Output of a DFT surrogate for materials that may not exist.

- Cd2OSe [Cm]: ML-r2SCAN meta-GGA largest squared electromechanical coupling coefficient for thickness vibration 4.5 %